{"compound": "F6 Mg2 Mn1", "space_group": "Fm-3m", "method": "ML-HSE06", "electronic permittivity": 2.0}
{"compound": "SrAgIn4", "space_group": "Cmcm", "method": "ML-r²SCAN", "formation energy [eV per atom]": -0.3}
{"compound": "strontium stannate/SrHfxSn1−xO3 (x = 0.75) interface grown on BaSn0.5Ge0.5O3(001)", "method": "an ML model of a dielectric-dependent hybrid + SOC", "remark": "this method failed a lab check", "electron barrier from the first layer into the second [eV]": 2.4}
{"compound": "non-crystalline Ga6S7Sb30Se57", "method": "ML-r2SCAN+rVV10", "remark": "a learned potential made the glass", "formation energy [eV/atom]": -0.2}
{"compound": "Cr2NbCo3Si3", "space_group": "Amm2", "system": "(140) surface", "method": "ML-r²SCAN", "work function [eV]": 4.5}
{"compound": "ditantalum boride/aluminum nitride (000-1) Schottky contact", "method": "ML-r²SCAN", "interface energy [J/m²]": 3.1}
{"compound": "CsVO(AsO4)", "space_group": "P212121", "method": "ML-r2SCAN+U and HSE06", "static dielectric constant": 6.0}
{"compound": "Au1 Ga4 Y2 Zn3 (1 1 2) surface", "space_group": "P-4m2", "method": "ML-r²SCAN", "surface energy [J/m²]": 1.0}